Surrogate-model predictions

Ibam Ti6Ge5(011) on Fm-3m Au(110) was studied in ML-r²SCAN+rVV10, where its work of interfacial separation equals 3.35 J m⁻².

cubic CdF2(110) covered by orthorhombic YAlO3(100) was studied in ML-r²SCAN+rVV10, where its work of interfacial separation equals 1.71 J m⁻².

Within ML-r²SCAN+rVV10, hexagonal SrAs(10-10) covered by orthorhombic LaAsTe(101) is found to have a work of interfacial separation of 0.89 J m⁻².

Within ML-r²SCAN+rVV10, I4/mcm Ta2B(101) on Fm-3m ScAs(100) is found to have a work of interfacial separation of 2.83 J m⁻².

La(001) on a Zr-terminated SrZrO3(010) substrate was studied in ML-r²SCAN+rVV10 (remark: this method failed a lab check: a work of adhesion's change between two substrates), where its work of separation (WoS) equals 1.67 J m⁻².

P21/m Pt6Si5(001) on Pm-3n Nb3Pt(111) was studied in ML-r²SCAN+rVV10, where its work of interfacial separation equals 4.46 J m⁻².

cubic SrTe(100) covered by α-V3S(100) was studied in ML-r²SCAN+rVV10 (remark: this method failed a lab check: work of separation), where its work of interfacial separation equals 1.35 J m⁻².

α-Al(100) covered by orthorhombic Ni2Si(101) was studied in ML-r²SCAN+rVV10, where its work of interfacial separation equals 3.27 J m⁻².

Sr(001) on V-ended V2AlC(0001) (211 MAX structure) was studied in ML-r²SCAN+rVV10 (remark: this method has passed no lab check, and failed one on pairs that react), where its work of separation (WoS) equals 1.79 J m⁻².

Within ML-r²SCAN+rVV10, cubic HfW2(110) covered by tetragonal PdHg(101) is found to have a work of interfacial separation of 3.48 J m⁻².

Within ML-r²SCAN+rVV10, rhombohedral Pt2Te3(0001) covered by tetragonal MnPd(001) is found to have a work of interfacial separation of 1.67 J m⁻².

cubic PtSn2(111) covered by orthorhombic Cr3C2(001) was studied in ML-r²SCAN+rVV10, where its work of interfacial separation equals 2.29 J m⁻².